Approximate values from a learned model for materials that may not exist:

formula & symmetry & functional & valence band DOS mass [m_0] \\
\hline
triclinic CaHfBe$_{8}$Ru$_{4}$Rh$_{2}$O$_{23}$ & P-1, no. 2 & ML-r2SCAN & 6.5 \\